The following values are all machine-learning estimates of the named functional's results, rather than calculations or measurements. Some random noise has been added.

Our ML-predicted HSE06 estimate of the defect-defect binding energy for Ag occupying one Al site and one S atom in place of a host O atom on neighbouring sites in rhombohedral LaAlO3 (remark: all defects neutral) is about 0.71 eV.
Property: neutral binding energy (referenced to the two isolated neutral defects, positive if pairing is favoured); system: Y on the Ca sublattice directly beside one W atom in place of a host Ca atom in CaF2 (Fm-3m); ML-predicted HSE06 value: about 0.40 eV.
Our ML-predicted HSE06 estimate of the pairwise binding energy for HfO2 (P21/c) containing Te substituting for O and the H interstitial as nearest neighbours (remark: all defects neutral) is about -0.17 eV.
Q: What is the ML-predicted HSE06 pair binding energy (energy of the isolated neutral defects minus that of the neutral pair) for the O vacancy immediately neighbouring one Ru atom in an interstitial position in GeO2 (P42/mnm)? A: 3.4 eV.
We report the ML-predicted HSE06 binding energy (cost of moving the two defects far apart, all species neutral) for rutile SnO2 with an interstitial Fe atom sitting right next to the Cu-on-Sn substitution as 3.84 eV.
With exchange and correlation described by ML-predicted HSE06, the binding energy (drop in energy from two distant neutral defects to one neutral pair) for W at an interstitial site with one O atom in place of a host C atom as its nearest neighbour in 3C-SiC is 2.91 eV.
For a single Mn interstitial paired with Br on the O sublattice at nearest-neighbour distance in rutile GeO2, the binding energy (cost of moving the two defects far apart, all species neutral) at the ML-predicted HSE06 level of theory is -0.5 eV.
With exchange and correlation described by ML-predicted HSE06, the pair binding strength (energy by which the neutral pair lies below its separate neutral constituents) for the 1NN complex of an interstitial Ni atom with an extra Cu atom between lattice sites in BAs is about 0.66 eV.
The ML-predicted HSE06 result for the defect-pair binding energy of an interstitial Co atom immediately neighbouring Mo on the Al sublattice in α-Al2O3 (remark: all defects neutral) is about 1.72 eV.
In this work, the pair binding energy for a complex of Cd occupying one Hf site and the Al_Si substitutional defect at nearest-neighbour separation in HfSiO4 (I41/amd) (remark: all defects neutral) at the ML-predicted HSE06 level is -0.8 eV.
For the nearest-neighbour configuration of the Ge_W substitutional defect and one Hf atom adsorbed on the sheet in monolayer WS2 (remark: all defects neutral), the ML-predicted HSE06 binding energy is 3.2 eV.
If you need the defect-pair binding energy (all species neutral, positive for attraction) for Li at an interstitial site immediately neighbouring a single H interstitial in zinc-blende CdTe, ML-predicted HSE06 gives 0.7 eV.
For HfZrO4 (Pc) with S occupying one O site sitting right next to Au substituting for Zr, the defect binding energy (pair and separate parts all uncharged, positive means bound) expected from ML-predicted HSE06 is 1.57 eV.
For the product of a single Zn adatom falling into an empty W lattice site in monolayer WS2 (remark: all defects neutral), the binding energy at the ML-predicted HSE06 level of theory is 4.0 eV.
